Estimates for ideal, clean interfaces

| Compound | Functional | Remark | Interfacial work of separation [J m⁻²] |
|---|---|---|---|
| Ir(111) deposited on Li2O(111) (antifluorite type) | ML-estimated r²SCAN+rVV10 | this method failed a lab check: a work of adhesion's change between two substrates | 0.83 |
| tetragonal Ta5Si3(211)/monoclinic PbTi3O7(001) interface | ML-estimated r²SCAN+rVV10 | this method failed a lab check: work of separation | 2.09 |
| rock-salt ThSe(100)/cubic Ar(110) interface | ML-estimated r²SCAN+rVV10 | this method failed a lab check: work of separation | 0.08 |
| WC-type ZrTe(10-11)/fluorite-type PrH2(111) interface | ML-estimated r²SCAN+rVV10 | - | 1.59 |
| orthorhombic ZrSi(001)/hexagonal ZnO(11-20) interface | ML-estimated r²SCAN+rVV10 | this method failed a lab check: work of separation | 2.07 |
| P42/mnm RuO2(100) on P31c Si3N4(10-10) | ML-estimated r²SCAN+rVV10 | this method failed a lab check: work of separation | 4.99 |
| cubic Cu3Au(100)/tetragonal TaAs(001) interface | ML-estimated r²SCAN+rVV10 | - | 3.84 |
| trigonal PtS2(0001)/cubic ScPdSb(110) interface | ML-estimated r²SCAN+rVV10 | - | 1.07 |
| rhombohedral RbSmS2(0001)/cubic KZnF3(110) interface | ML-estimated r²SCAN+rVV10 | - | 0.25 |
| tetragonal CuAu(101)/orthorhombic Cu3Sn(100) interface | ML-estimated r²SCAN+rVV10 | - | 2.33 |
| Cd(0001) deposited on V-ended V3Si(001) (A15 type) | ML-estimated r²SCAN+rVV10 | this method has passed no lab check, and failed one on pairs that react | 2.25 |
| half-Heusler ThNiSn(110)/tetragonal BaS3(001) interface | ML-estimated r²SCAN+rVV10 | - | 2.43 |
| hexagonal InN(10-10)/loellingite FeAs2(001) interface | ML-estimated r²SCAN+rVV10 | - | 1.86 |
| Al(001) on TaN-ended Ta2N(10−11) (ε-Fe2N structure) | ML-estimated r²SCAN+rVV10 | this method has passed no lab check, and failed one on pairs that react | 2.45 |
| Fm-3m YP(100) on Pa-3 ZnSe2(100) | ML-estimated r²SCAN+rVV10 | this method failed a lab check: work of separation | 0.77 |
| perovskite GdScO3(001)/orthorhombic AgCuS(010) interface | ML-estimated r²SCAN+rVV10 | - | 0.99 |
| hexagonal TiB2(10-12)/cubic YbHg(110) interface | ML-estimated r²SCAN+rVV10 | - | 2.58 |
| hexagonal WN(0001)/rhombohedral Bi2Te3(0001) interface | ML-estimated r²SCAN+rVV10 | this method failed a lab check: work of separation | 1.43 |
| fcc Pt(111)/tetragonal TaP(101) interface | ML-estimated r²SCAN+rVV10 | - | 4.45 |
| Mg(0001) on RuB2(210) (ruthenium diboride structure) | ML-estimated r²SCAN+rVV10 | this method has passed no lab check, and failed one on pairs that react | 2.52 |
| Fm-3m TaN(100) on I-43m Pd16S7(110) | ML-estimated r²SCAN+rVV10 | - | 2.53 |
| δ-ZnCl2(110)/tetragonal XeF2(101) interface | ML-estimated r²SCAN+rVV10 | - | 0.23 |
| P213 PdGa(110) on F-43m GaAs(110) | ML-estimated r²SCAN+rVV10 | this method failed a lab check: work of separation | 1.46 |
| Pm-3m CoGa(110) on P63/mmc MnTe(10-12) | ML-estimated r²SCAN+rVV10 | this method failed a lab check: work of separation | 1.38 |